Surrogate-model predictions

estimated r2SCAN+rVV10 gives NbN (100) (Fm3̄m) deposited on Sm₂O₂Se (011̄1) (P3̄m1) (remark: this method failed a lab check: work of separation) a separation work of 1.46 J/m².